Rough figures, taken from calculations and perturbed at random.

Within approximate r2SCAN, the maximum saddle-point energy of jumps in which the solute moves for migration of the Se_Si–V_Si pair in 3C-carborundum (F-43m, q=+1, unpaired electrons: 1) comes to 6.00 eV.
The value we adopt for the approximate r2SCAN maximum saddle-point energy of jumps in which the solute moves of migration of the F_O–V_O pair in MgO (magnesium monoxide) (q=+3) (remark: The guest and the vacancy have formal charges of one sign, so they may repel, and be kept together only by the definition) is 1.0 eV.
As for migration of the B_C–V_C pair in 4H-carborundum (P63mc, q=+1), the maximum saddle-point energy of jumps in which the solute moves with approximate r2SCAN comes out at about 3.7 eV.
In the case of migration of the C_N–V_N pair in zinc blende boron nitride (F-43m, q=0), the maximum saddle-point energy of jumps in which the solute moves from approximate r2SCAN is 6.62 eV.
